Output of a DFT surrogate for known or invented materials:

compound  symmetry  method  hole polaron binding energy [meV]
W2AsSe3  P3m1  ML-r2SCAN+rVV10 and r2SCAN  1.01
monoclinic AgZnInSe<sub>3</sub>  Cm, no. 8  ML-r2SCAN+rVV10 and r2SCAN  19.1
tetragonal CuMg<sub>2</sub>GaS<sub>4</sub>  I-42m, no. 121  ML-r²SCAN  70
orthorhombic Zn<sub>4</sub>CuMo<sub>2</sub>Pd<sub>2</sub>O<sub>15</sub>  Cmc2<sub>1</sub>, no. 36  ML-r²SCAN  182
cubic MnSiS<sub>3</sub>  P-43m, no. 215  ML-r2SCAN+rVV10 and r2SCAN  69
orthorhombic GeFSe  Pnna, no. 52  ML-r2SCAN+rVV10 and r2SCAN  62
LiAlGeSe4  P2  ML-r²SCAN  43
monoclinic Li<sub>2</sub>ZnSiIn<sub>2</sub>Se<sub>2</sub>  C2, no. 5  ML-r²SCAN  18.0
Na7Al3Cd6S18  Im-3m  ML-r²SCAN  97
trigonal HgCl<sub>2</sub>O<sub>3</sub>F<sub>2</sub>  P31m, no. 157  ML-r²SCAN  243
PrGaOS2  Pbcm  ML-r²SCAN  89
Mg16HfSn15P32  I-4  ML-r2SCAN+rVV10 and r2SCAN  20.7
rhombohedral HgAlSbTe  R3m, no. 160  ML-r2SCAN+rVV10 and r2SCAN  5.8
trigonal SrMg<sub>2</sub>P<sub>2</sub>  P-3m1, no. 164  ML-r2SCAN+rVV10 and r2SCAN  41
trigonal ordered Mg<sub>0.5</sub>Hg<sub>0.5</sub>Te  P31m, no. 157  ML-r2SCAN+rVV10 and r2SCAN  17.8
Dy4Tl4S7O  P1  ML-r2SCAN+rVV10 and r2SCAN  49
orthorhombic BaCa<sub>2</sub>O<sub>3</sub>  Immm, no. 71  ML-r²SCAN  237
orthorhombic SrLi<sub>3</sub>MgNbN<sub>4</sub>  Cmc2<sub>1</sub>, no. 36  ML-r²SCAN  181
tetragonal La<sub>2</sub>Zr<sub>2</sub>O<sub>5</sub>Se<sub>2</sub>  I4/mmm, no. 139  ML-r²SCAN  120
monoclinic ordered LiTe<sub>0.5</sub>S<sub>1.5</sub>  P2<sub>1</sub>/c, no. 14  ML-r²SCAN  44
orthorhombic K<sub>2</sub>AgSb<sub>2</sub>  Cmcm, no. 63  ML-r2SCAN+rVV10 and r2SCAN  14.5
tetragonal NaBaAlTeO<sub>6</sub>  P4/nmm, no. 129  ML-r²SCAN  289
monoclinic Ba<sub>4</sub>Nb<sub>2</sub>Ga<sub>4</sub>Si<sub>2</sub>O<sub>19</sub>  P2, no. 3  ML-r²SCAN  410
monoclinic Sr<sub>9</sub>CoSn<sub>3</sub>Te<sub>4</sub>Rh  P2/m, no. 10  ML-r²SCAN  25.0
orthorhombic ordered La<sub>3</sub>Sc<sub>0.75</sub>Ga<sub>0.25</sub>N<sub>4</sub>  Pmn2<sub>1</sub>, no. 31  ML-r²SCAN  120
perovskite PrGaO<sub>3</sub>  -  ML-r²SCAN  288
CaHBr  P4/nmm  ML-r2SCAN+rVV10 and r2SCAN  146
monoclinic TlSbP<sub>2</sub>S<sub>6</sub>  P2<sub>1</sub>, no. 4  ML-r²SCAN  60
orthorhombic Mg<sub>2</sub>NbN<sub>3</sub>  Cmc2<sub>1</sub>, no. 36  ML-r²SCAN  170
In2Ag2Te3S  C2/m  ML-r²SCAN  12.2
monoclinic Cl<sub>3</sub>Si<sub>2</sub>P<sub>4</sub>  C2/c, no. 15  ML-r2SCAN+rVV10 and r2SCAN  32
monoclinic Al<sub>3</sub>PoB<sub>6</sub>N<sub>3</sub>O<sub>24</sub>  C2/m, no. 12  ML-r²SCAN  407